Machine-learning estimates, not calculations

formula  method  remark  work of separation [J/m^2]
YSi(010) (CrB type)/Zn(0001) interface  ML-estimated r²SCAN+rVV10  this method has passed no lab check, and failed one on pairs that react  1.86
PbCl2(001)/La2GeI2(0001) interface  ML-estimated r²SCAN+rVV10  -  0.25
Cmcm ScGe2(021) on Im-3m Na(110)  ML-estimated r²SCAN+rVV10  -  1.28
LaMg(111)/HfSe2(0001) interface  ML-estimated r²SCAN+rVV10  this method failed a lab check: work of separation  1.36
ZrO2(110) (polar orthorhombic hafnia structure)/Cd(0001) interface  ML-estimated r²SCAN+rVV10  this method failed a lab check: a work of adhesion's change between two substrates  0.71
P4bm Ba2TiSi2O8(110) on R-3m B6P(01-12)  ML-estimated r²SCAN+rVV10  -  1.8
LaMg3(111)/CaCl2(110) interface  ML-estimated r²SCAN+rVV10  this method failed a lab check: work of separation  0.55
Pnma CaTiO3(010) on R-3m NaN3(01-12)  ML-estimated r²SCAN+rVV10  -  0.72
KBr(001) (rock salt type)/Pb(001) interface  ML-estimated r²SCAN+rVV10  this method failed a lab check: a work of adhesion's change between two substrates  0.27
P63/mmc Nb2GaC(0001) on Cmcm LaRh(010)  ML-estimated r²SCAN+rVV10  -  2.79
Fm-3m Co(111) on P63/m Si3N4(10-10)  ML-estimated r²SCAN+rVV10  this method failed a lab check: work of separation  2.43
P-3m1 MgCl2(0001) on R-3m RbSmSe2(10-14)  ML-estimated r²SCAN+rVV10  -  0.22